Surrogate-model predictions.

At the ML-r2SCAN level, a (10-10) slab of Hf14Mo3P7Pb7N4 (space group P63/mmc, No. 194) shows an electron work function of 3.97 eV.